These notes report only estimates from a machine-learned model of what the named methods would give, not calculations or measurements. Some random noise has been added.

In this work, the binding energy (separated minus paired, all defects neutral) for the product of the Mo_i defect falling into an empty Cd lattice site in zinc-blende CdTe at the ML-estimated HSE06 level is about 3.05 eV.
Using ML-estimated r2SCAN+rVV10, we find that the interfacial work of separation (both surfaces relaxed, impurity retained by the one that binds it more strongly) for the RuAl(110)/YF3(001) (β-YF3 structure) interface with O at 3/4 monolayer coverage (remark: this method failed a lab check: a work of adhesion's change between two substrates) is about 1.12 J/m².
The ML-estimated r2SCAN functional places the energy of segregation (dopant at the optimal interface site minus dopant in the semiconductor) for Bi at a site normally held by Si in the interfacial region of TiSi/SiGe(001) (remark: an idealized interface) at -1.58 eV.
Next is the first-neighbour pair formed by Cu occupying one Ge site and the F_Ge substitutional defect in germanium (remark: all defects neutral), where ML-estimated HSE06 puts the defect-defect binding energy at about 1.25 eV.
Going by ML-estimated HSE06, the binding energy (separated minus paired, all defects neutral) for a complex of interstitial Fe and Cl at a site normally held by O at nearest-neighbour separation in tetragonal SrTiO3 should be 0.1 eV.
[ML-estimated HSE06] The binding energy for Y at a site normally held by Si next to the Pd-on-Si substitution in silicon (remark: all defects neutral) is 2.15 eV.
When ScGe on Si(110) with one Co atom in an interstitial position at the interface (remark: an idealized interface) is treated with ML-estimated r2SCAN, the interfacial dopant segregation energy is -2.8 eV.
The interfacial dopant segregation energy for the Pt5Ga3 (relaxed from COD 1523253)/Si(001) heterointerface hosting an extra Al atom between lattice sites (remark: an idealized interface), according to ML-estimated r2SCAN, is -2.4 eV.
Based on ML-estimated r2SCAN+rVV10, the interfacial work of separation for Ag(111) in contact with Ru-ended caesium chloride-type RuSi(111) across an interface containing 13.7 C atoms per square nanometre (remark: this method has passed no lab check, and failed one on pairs that react) is estimated at about 1.4 J/m².
Property: binding energy; system: one Li atom in place of a host Al atom adjacent to substitutional Ag on the Al site in zinc-blende AlAs (remark: all defects neutral); ML-estimated HSE06 value: 0.5 eV.
With the ML-estimated HSE06 functional, the defect binding energy (pair and separate parts all uncharged, positive means bound) for one Sc atom adsorbed on the sheet adjacent to substitutional F on the Se site in monolayer MoSe2 works out to 3.3 eV.
Next is RuAl(110)/LaAlO3(10-14) (rhombohedral perovskite structure) with P at 0.83 monolayer coverage between film and substrate (remark: this method failed a lab check: a work of adhesion's change between two substrates), where ML-estimated r2SCAN+rVV10 puts the relaxed adhesion energy (work per area to split the interface, minimized over which surface keeps the impurity) at 1.1 J/m².
For an interstitial Mo atom immediately neighbouring substitutional Au on the Ge site in Ge, the ML-estimated HSE06 pair stabilization energy (energy saved by combining two neutral defects into a neutral complex) is 1.8 eV.
Based on ML-estimated HSE06, the pair stabilization energy (energy saved by combining two neutral defects into a neutral complex) for a defect pair in Y2O3 (Ia-3) with interstitial Cl next to the Mo_Y substitutional defect is estimated at 2.2 eV.
ML-estimated HSE06 | Mg at a site normally held by Ce next to the Mo interstitial in fluorite CeO2 (remark: all defects neutral) | binding energy | about 3.54 eV
Next is Cd(0001) deposited over a sheet density of 3.2e14 O atoms per cm² on TiO2-ended BaTiO3(001) (cubic perovskite structure) (remark: this method failed a lab check: a work of adhesion's change between two substrates), where ML-estimated r2SCAN+rVV10 puts the work of adhesion (energy per area to part the interface into relaxed surfaces, leaving the impurity where the energy is lower) at 0.6 J/m².
